Output of a DFT surrogate:

ML-r²SCAN run on SrV2O6 in P-31m, (10-10) surface finished: energy of occupied surface states above the valence band maximum = 0.229 eV
ML-r²SCAN run on SrGe2B2O8 in No. 156, (10-11) slab finished: energy of occupied surface states above the valence band maximum = 0.76 eV
ML-r²SCAN run on GaLiGe2O6 in No. 15, (110) slab finished: energy of occupied surface states above the valence band maximum = 0.260 eV
ML-r²SCAN run on ordered CaTa0.5Nb1.5O6 in No. 62, (100) slab finished: energy of occupied surface states above the valence band maximum = 0.300 eV